Machine-learning estimates for known or invented materials (not calculations):

FeSiB metallic glass (atomic ratio Fe:Si:B = 88:8:4)
functional: ML-DFT-r2SCAN
remark: a learned potential made the glass
average coordination number: 12.5

MoPd metallic glass (atomic ratio Mo:Pd = 82:18)
functional: ML-DFT-r2SCAN
remark: a learned potential made the glass
average coordination number: 12.7

a-CaSbTeSe (atomic ratio Ca:Sb:Te:Se = 10:22:7:61)
functional: ML-r2SCAN+rVV10
remark: a learned potential made the glass
average coordination number: 2.9

a-BaSiTe (atomic ratio Ba:Si:Te = 12:2:86)
functional: ML-r2SCAN+rVV10
remark: a learned potential made the glass
average coordination number: 2.9

a-AlS (atomic ratio Al:S = 35:65)
functional: ML-r2SCAN+rVV10
remark: a learned potential made the glass
average coordination number: 3.8

amorphous P6In94
functional: ML-r2SCAN+rVV10
remark: a learned potential made the glass
average coordination number: 5.7

amorphous Ga27Ge21As19Bi33
functional: ML-r2SCAN+rVV10
remark: a learned potential made the glass
average coordination number: 4.4

CoNbC metallic glass (atomic ratio Co:Nb:C = 78:15:7)
functional: ML-DFT-r2SCAN
remark: a learned potential made the glass
average coordination number: 12.1

a-MgP (atomic ratio Mg:P = 42:58, 2.462 g/cm3)
functional: ML-r2SCAN+rVV10
remark: a learned potential made the glass; the potential biases the coordination
average coordination number: 4.2

a-SiCN:H (51 at.% Si, 17 at.% C, 11 at.% N and 21 at.% H, 2.464 g/cm3)
functional: ML-r2SCAN+rVV10
remark: a learned potential made the glass; the potential biases the coordination
average coordination number: 3.8

a-SbTeS (atomic ratio Sb:Te:S = 33:34:33)
functional: ML-r2SCAN+rVV10
remark: a learned potential made the glass
average coordination number: 2.6

a-CoBN (atomic ratio Co:B:N = 63:26:11)
functional: ML-DFT-r2SCAN
remark: a learned potential made the glass
average coordination number: 11.0

a-SiC:H (23 at.% Si, 57 at.% C and 20 at.% H, 1.668 g/cm3)
functional: ML-r2SCAN+rVV10
remark: a learned potential made the glass; the potential biases the coordination
average coordination number: 3.4

amorphous C65H20Si15 at 1.953 g/cm³
functional: ML-r2SCAN+rVV10
remark: a learned potential made the glass; the potential biases the coordination
average coordination number: 3.3

FeZrBP metallic glass (atomic ratio Fe:Zr:B:P = 71:6:4:19)
functional: ML-DFT-r2SCAN
remark: a learned potential made the glass
average coordination number: 12.0

FeTaBP metallic glass (atomic ratio Fe:Ta:B:P = 85:3:8:4)
functional: ML-DFT-r2SCAN
remark: a learned potential made the glass
average coordination number: 12.4

FeNbScCr metallic glass (atomic ratio Fe:Nb:Sc:Cr = 47:26:16:11)
functional: ML-DFT-r2SCAN
remark: a learned potential made the glass
average coordination number: 12.5

a-GeAsSe (atomic ratio Ge:As:Se = 21:54:25)
functional: ML-r2SCAN+rVV10
remark: a learned potential made the glass
average coordination number: 3.0

a-HfBCH (atomic ratio Hf:B:C:H = 31:13:51:5, 2.002 g/cm3)
functional: ML-r2SCAN+rVV10
remark: a learned potential made the glass; the potential biases the coordination
average coordination number: 4.4

a-AsSeS (atomic ratio As:Se:S = 31:55:14)
functional: ML-r2SCAN+rVV10
remark: a learned potential made the glass
average coordination number: 2.3

a-PSe (atomic ratio P:Se = 19:81)
functional: ML-r2SCAN+rVV10
remark: a learned potential made the glass
average coordination number: 2.2

a-GeSbSeS (atomic ratio Ge:Sb:Se:S = 35:24:20:21)
functional: ML-r2SCAN+rVV10
remark: a learned potential made the glass
average coordination number: 3.0

a-SiCOH (atomic ratio Si:C:O:H = 5:14:4:77, 1.944 g/cm3)
functional: ML-r2SCAN+rVV10
remark: a learned potential made the glass; the potential biases the coordination
average coordination number: 4.4

amorphous Si56H33C11 at 2.251 g/cm³
functional: ML-r2SCAN+rVV10
remark: a learned potential made the glass; the potential biases the coordination
average coordination number: 4.0